Estimates from a network trained on simulations for real and hypothetical materials (not simulated directly).

an ML model of a learned potential predicts that amorphous As62Ti38 oxynitride with 37% N has a dens. of 4.31 g/cm^3.